Machine-learning estimates, not calculations

[surrogate r2SCAN+rVV10] P-3m1 Ni2In3(10-10) on a P63/mmc MoS2(0001) substrate (remark: this method failed a lab check: work of separation): interfacial work of separation = 0.9 J m-2
[surrogate r2SCAN+rVV10] P6/mmm ThIr5(11-21) on Fd-3m LaNi2(111): interfacial work of separation = 3.7 J m-2
[surrogate r2SCAN+rVV10] Fddd TiGe2(111) on Cmcm ZrTe5(010): interfacial work of separation = 0.4 J m-2
[surrogate r2SCAN+rVV10] Ibam Ba2ZnSb2(010) on a R-3m BaTiF6(10-10) substrate: interfacial work of separation = 0.4 J m-2
[surrogate r2SCAN+rVV10] I4/mcm Ta2B(001) on a Fm-3m Pd(100) substrate: interfacial work of separation = 5.4 J m-2
[surrogate r2SCAN+rVV10] P42/mnm IrO2(110) on a P-4m2 InGaSb2(001) [zincblende (100)] substrate (remark: this method failed a lab check: work of separation): interfacial work of separation = 1.8 J m-2
[surrogate r2SCAN+rVV10] R32 Ni3Se2(01-12) on Fd-3m YPt2(100): interfacial work of separation = 2.5 J m-2
[surrogate r2SCAN+rVV10] Pm-3m PrMg(110) on a P6/mmm AlB2(0001) substrate: interfacial work of separation = 3.2 J m-2